Machine-learning estimates, not calculations

ML-predicted HSE06 predicts that a complex of a Ta substitutional on Hf and a Ti substitutional on Hf in baddeleyite-type HfO₂ (remark: shallow levels aren't counted) has a (-1/0) thermodynamic transition level above the valence band edge of 4.78 eV.

ML-estimated r2SCAN gives diffusion of the Br_Se-V_Se complex in zincblende ZnSe [#216] (q=+1) a migration barrier of 2.21 eV.

ML-HSE06 gives W on Zr's site next to interstitial Mn in monoclinic ZrO2 [P21/c] (remark: shallow levels aren't counted) a (-1/0) thermodynamic transition level above the valence band edge of 4.4 eV.

estimated HSE06 gives Nb on Si's site next to Sn on Si's site in alpha-quartz SiO2 [P3221] (remark: shallow levels aren't counted) a (-1/0) thermodynamic transition level above the valence band edge of 5.4 eV.

estimated HSE06 predicts that a complex of Ti at a substitutional site and C at an interstitial site in diamond cubic Si (remark: shallow levels aren't counted) has a (-1/0) thermodynamic transition level below the conduction band edge of 0.13 eV.

ML-predicted HSE06 predicts that a complex of a Se substitutional on O and a Si substitutional on La in hexagonal La₂O₃ [#164] has an E_bind (> 0 is attractive) for Se_O⁰ + Si_La⁺¹ -> (Se_O–Si_La)⁺¹ of 1.14 eV.

ML-estimated HSE06 gives a complex of a Ge substitutional on Al and a Sn substitutional on Al in wurtzite AlN [#186] an E_bind (> 0 is attractive) for Ge_Al⁺¹ + Sn_Al⁺¹ -> (Ge_Al–Sn_Al)⁺² of -0.55 eV.

surrogate HSE06 predicts that a complex of an In substitutional on Hf and a Sb substitutional on Zr in ordered Hf₀.₅Zr₀.₅O₂ [#7] (an ordered alloy) (remark: shallow levels aren't counted) has a (0/+1) thermodynamic transition level above the valence band edge of 0.48 eV.

estimated HSE06 gives La hopping between interstitial positions in wurtzite BeO [#186] (q=+3) a migration barrier of 2.41 eV.

ML-predicted HSE06 gives Ga on Ca's site next to a vacancy of F in CaF2 [Fm-3m] (remark: shallow levels aren't counted) a (-1/0) thermodynamic transition level below the conduction band edge of 1.33 eV.

ML-HSE06 predicts that a complex of a F substitutional on S and a W substitutional on Zn in zincblende ZnS (remark: shallow levels aren't counted) has a (+1/+2) thermodynamic transition level above the valence band edge of 1.34 eV.

ML-predicted HSE06 gives a complex of a Si substitutional on Ti and a Te substitutional on O in rutile TiO₂ [#136] (remark: shallow levels aren't counted) a (+6/+7) thermodynamic transition level above the valence band edge of 0.17 eV.

ML-HSE06 gives a complex of a P substitutional on Si and a vacancy on the C sublattice in 3C-SiC (remark: shallow levels aren't counted) a (+1/+2) thermodynamic transition level below the conduction band edge of 1.19 eV.

estimated HSE06 gives F on O's site next to In on Ge's site in alpha-quartz GeO2 [P3121] an E_bind (> 0 is attractive) for F_O⁺¹ + In_Ge⁻¹ -> (F_O–In_Ge)⁰ of 1.63 eV.

ML-HSE06 gives a complex of a C substitutional on Zn and a vacancy on the Te sublattice in cubic ZnTe (remark: shallow levels aren't counted) a (0/+2) thermodynamic transition level above the valence band edge of 0.95 eV.

estimated HSE06 gives Ta hopping between interstitial positions in rutile SnO₂ [#136] (q=+2) a migration barrier of 1.55 eV.

estimated HSE06 gives Zn on In's site next to interstitial Cu in zinc-blende InP [F-43m] an E_bind (> 0 is attractive) for Zn_In⁻¹ + Cuᵢ⁺¹ -> (Zn_In–Cuᵢ)⁰ of 0.52 eV.

ML-predicted HSE06 predicts that a complex of a C substitutional on O and a Ta substitutional on Si in zircon (ZrSiO₄) has an E_bind (> 0 is attractive) for C_O⁻² + Ta_Si⁻¹ -> (C_O–Ta_Si)⁻³ of 0.1 eV.

ML-HSE06 predicts that interstitial Be next to interstitial K in β-Si3N4 [P63/m] has an E_bind (> 0 is attractive) for neutral defects of 1.23 eV.

surrogate r2SCAN gives La hopping between interstitial positions in zincblende AlAs [#216] (q=+3) a migration barrier of 1.54 eV.

estimated HSE06 predicts that Be on La's site next to Ti on Al's site in rhombohedral LaAlO3 [R-3c] (remark: shallow levels aren't counted) has a (-1/0) thermodynamic transition level above the valence band edge of 4.18 eV.

ML-HSE06 predicts that a complex of a F substitutional on As and a Ta substitutional on Ga in zincblende GaAs has an E_bind (> 0 is attractive) for F_As⁰ + Ta_Ga⁰ -> (F_As–Ta_Ga)⁰ of 1.36 eV.

ML-estimated HSE06 predicts that As migration by the vacancy mechanism in Ga2O3 [C2/m] (β-phase, on O's site, paired with a vacancy of O, charge +1) has a migration barrier of 2.56 eV.

estimated HSE06 predicts that a complex of an As substitutional on S and a Be substitutional on Mo in 2H-MoS₂ [#194] has an E_bind (> 0 is attractive) for As_S⁰ + Be_Mo⁰ -> (As_S–Be_Mo)⁰ of 1.36 eV.